Learned estimates of DFT results for known or invented materials:

ML-r2SCAN gives the (011) surface of BeAlBO4 (I212121) an ionization energy of 6.89 eV.

ML-r2SCAN predicts that the (010) surface of MgBeZnTe3 (Cm) has an ionization energy of 5.66 eV.

ML-r2SCAN predicts that a (01-12) slab of Ba4 Be4 Ge19 (#161) has an ionization energy of 3.86 eV.

ML-r2SCAN+U+rVV10 gives a (001) slab of Mn1 Na2 O4 (#88) an ionization energy of 5.33 eV.

ML-r2SCAN+U gives the (10-14) surface of Ac2FeGaO6 (R-3) an ionization energy of 5.83 eV.

ML-r2SCAN predicts that a (11-20) slab of Ge1 Mg2 Nb2 O9 (#161) has an ionization energy of 7.60 eV.

ML-r2SCAN gives a (001) slab of Li8 Sn1 Te12 Th3 (#3) an ionization energy of 4.96 eV.

ML-r2SCAN gives a (20-1) slab of Li2 O7 W2 (#5) an ionization energy of 7.99 eV.

ML-r2SCAN gives the (110) surface of Ga3AsO6 (P1) an ionization energy of 6.82 eV.

ML-r2SCAN+rVV10 gives the (010) surface of LaAl3Te6 (Iba2) an ionization energy of 5.61 eV.

ML-r2SCAN+rVV10 gives a (110) slab of Ga1 I3 In1 (#14) an ionization energy of 5.88 eV.

ML-r2SCAN gives a (001) slab of Cd3 Mo1 N4 (#121) an ionization energy of 4.82 eV.

ML-r2SCAN gives a (10-14) slab of Au8 S16 Sc7 Y1 (#166) an ionization energy of 5.63 eV.

ML-r2SCAN predicts that a (011) slab of Hg1 Mg2 O3 (#59) has an ionization energy of 5.56 eV.

ML-r2SCAN gives a (021) slab of Ga7 La8 O24 V1 (#2) an ionization energy of 4.08 eV.

ML-r2SCAN gives the (101) surface of RbAc2AlS5 (P-1) an ionization energy of 4.98 eV.

ML-r2SCAN+D4 gives a (20-1) slab of O17 P6 Ti1 (#12) an ionization energy of 8.80 eV.

ML-r2SCAN gives a (110) slab of ordered Hf₀.₂₅Ti₀.₇₅O₂ (#8) an ionization energy of 7.22 eV.

ML-r2SCAN gives the (001) surface of MoO3 (P-1) an ionization energy of 8.23 eV.

ML-r2SCAN+U+rVV10 gives a (100) slab of O5 Si1 Tm2 (#14) (remark: 4f levels left out) an ionization energy of 6.34 eV.

ML-r2SCAN predicts that a (101) slab of As4 Ce1 O12 (#60) has an ionization energy of 8.18 eV.

ML-r2SCAN+rVV10 predicts that a (0001) slab of Al2 Ca3 Te4 (#164) has an ionization energy of 4.82 eV.

ML-r2SCAN+rVV10 gives a (11-1) slab of Cs1 Sb1 Se2 (#14) an ionization energy of 4.42 eV.

ML-r2SCAN predicts that a (100) slab of F8 I4 Ni1 S2 Sn2 Y2 (#40) has an ionization energy of 6.48 eV.